Properties predicted by machine learning (not calculations)

compound; theory; remark; n-type SBH [eV]
Cs2ZrCl6(111) covered by TiN(100); ML-r2SCAN+rVV10 with HSE06 band edges; this method failed a lab check; 0.44
TlSbTe2(0001) covered by Pr(0001); ML-r2SCAN+rVV10 with HSE06 band edges; "this method failed a lab check; 4f levels left out"; -0.18
I4/mcm Ta2Ni(101) on R-3c Al2O3(01-12); ML-r2SCAN+rVV10 with HSE06 band edges; this method failed a lab check; 3.45
Ba2ZnSb2(010) covered by HfSi(110); ML-r2SCAN+rVV10 with HSE06 band edges; this method failed a lab check; 0.24
Cs2TeBr6(100) covered by CoSi2(110); ML-r2SCAN+rVV10 with HSE06 band edges; this method failed a lab check; 1.25
Bi2Te3(0001) covered by NdB6(111); ML-r2SCAN+rVV10 with HSE06 band edges; "this method failed a lab check; 4f levels left out"; -0.89
Ba3Nb2O8(0001) covered by WN(0001); ML-r2SCAN+rVV10 with HSE06 band edges; this method failed a lab check; 1.28
BaO2(001) covered by YNi2(111); ML-r2SCAN+rVV10 with HSE06 band edges; this method failed a lab check; 0.99
Mg3Sb2(10-11) covered by Cu(110); ML-r2SCAN+rVV10 with HSE06 band edges; this method failed a lab check; 0.06
Pm-3m NiAl(110) on R-3m NaLuS2(10-14); ML-r2SCAN+rVV10 with HSE06 band edges; this method failed a lab check; 1.05
MgBr2(0001) covered by LaSe(100); ML-r2SCAN+rVV10 with HSE06 band edges; this method failed a lab check; -0.03
KO(110) covered by Mo5Ge3(101), fit 3; ML-r2SCAN+rVV10 with HSE06 band edges; this method failed a lab check; 2.19
CdTe(110) covered by RuAl(100); ML-r2SCAN+rVV10 with HSE06 band edges; this method failed a lab check; 0.17
SiO2(100) (P41212) covered by hexagonal La(0001); ML-r2SCAN+rVV10 with HSE06 band edges; this method failed a lab check; 2.08
BiO2(100) covered by ErAs(100); ML-r2SCAN+rVV10 with HSE06 band edges; "this method failed a lab check; 4f levels left out"; 0.39
Si2N2O(110) covered by VTc(111); ML-r2SCAN+rVV10 with HSE06 band edges; this method failed a lab check; 3.59
BaSiF6(10-10) covered by ScAl3(100); ML-r2SCAN+rVV10 with HSE06 band edges; this method failed a lab check; 2.86
InF3(01-12) covered by VH2(110); ML-r2SCAN+rVV10 with HSE06 band edges; this method failed a lab check; 0.45
I4/mcm TiSb2(101) on F-43m NbFeSb(110), fit 2; ML-r2SCAN+rVV10 with HSE06 band edges; this method failed a lab check; 0.50
CaHCl(001) covered by LaS(100), fit 2; ML-r2SCAN+rVV10 with HSE06 band edges; this method failed a lab check; 0.27
R-3m MoB2(10-14) on P2/c YNbO4(11-1); ML-r2SCAN+rVV10 with HSE06 band edges; this method failed a lab check; 1.07
HgF2(111) covered by Pd(110); ML-r2SCAN+rVV10 with HSE06 band edges; this method failed a lab check; -0.05
Bi4Si3O12(110) covered by YPt2(110); ML-r2SCAN+rVV10 with HSE06 band edges; this method failed a lab check; 1.89
Fm-3m VH2(111) on P63mc ZnS(0001)A; ML-r2SCAN+rVV10 with HSE06 band edges; this method failed a lab check; 1.56